A fitted model's guesses for materials that may not exist (not calculations):

With ML-r2SCAN with HSE06's shift, we obtain for amorphous Ga₀.₃₃Ge₀.₃₇Te₀.₁₄S₀.₁₆ (remark: a learned potential made the glass; this method failed a lab check) a predicted optical band gap E_g from the Tauc plot of 0.7 eV. With ML-r2SCAN with HSE06's shift, we obtain for amorphous Al56Sr22Hf16Zr6 oxide (remark: a learned potential made the glass; this method failed a lab check) a predicted optical band gap E_g from the Tauc plot of 5.7 eV.